Task: estimate the ML-r2SCAN+rVV10 with HSE06 band edges result for the Sc2Si2O7(110)–TiN(001) interface.
Answer: Schottky barrier Φ_n 1.25 eV

Q: What does ML-r2SCAN+rVV10 with HSE06 band edges give for the CaMoO4(001)–AgMg(110) interface?
A: The Schottky barrier Φ_n is 0.42 eV.

Task: estimate the ML-r2SCAN+rVV10 with HSE06 band edges result for Sn(100) on Ga2O3(0001) (corundum structure).
Answer: Schottky barrier Φ_n 1.39 eV

Task: estimate the ML-r2SCAN+rVV10 with HSE06 band edges result for the Li2CO3(001)–CuAu(101) interface.
Answer: Schottky barrier Φ_n 4.33 eV

Q: What does ML-r2SCAN+rVV10 with HSE06 band edges give for the LiNbO3(11−20)–Cu(111) interface?
A: The Schottky barrier Φ_n is 0.84 eV.

Q: What does ML-r2SCAN+rVV10 with HSE06 band edges give for the LaAlO3(10−14)–Al(111) interface?
A: The Schottky barrier Φ_n is 1.02 eV.

Task: estimate the ML-r2SCAN+rVV10 with HSE06 band edges result for Sb(0001) on Li2O(111) (antifluorite structure).
Answer: Schottky barrier Φ_n 5.43 eV

Task: estimate the ML-r2SCAN+rVV10 with HSE06 band edges result for Re(0001) on ThO2(110) (fluorite structure).
Answer: Schottky barrier Φ_n 2.77 eV

Q: What does ML-r2SCAN+rVV10 with HSE06 band edges give for Zn(0001) on NaTaO3(120) (orthorhombic perovskite structure)?
A: The Schottky barrier Φ_n is -0.02 eV.

Q: What does ML-r2SCAN+rVV10 with HSE06 band edges give for Bi(0001) on NaF(001) (rock salt structure)?
A: The Schottky barrier Φ_n is 4.43 eV.

Q: What does ML-r2SCAN+rVV10 with HSE06 band edges give for the Mg-terminated KMgF3(001)–Zn(0001) interface?
A: The Schottky barrier Φ_n is 4.55 eV.

Task: estimate the ML-r2SCAN+rVV10 with HSE06 band edges result for Nb(110) on Sb2O3(100) (valentinite structure).
Answer: Schottky barrier Φ_n 1.00 eV

Task: estimate the ML-r2SCAN+rVV10 with HSE06 band edges result for the CaO(110)–CuPd(110) interface.
Answer: Schottky barrier Φ_n 2.59 eV

Task: estimate the ML-r2SCAN+rVV10 with HSE06 band edges result for the InTaO4(010)–CuPd(110) interface.
Answer: Schottky barrier Φ_n 2.20 eV

Q: What does ML-r2SCAN+rVV10 with HSE06 band edges give for Nb(110) on Y2SiO5(001) (X2 oxyorthosilicate structure)?
A: The Schottky barrier Φ_n is 2.40 eV.

Task: estimate the ML-r2SCAN+rVV10 with HSE06 band edges result for the TiO2-terminated SrTiO3(001)–Au(001) interface.
Answer: Schottky barrier Φ_n 0.68 eV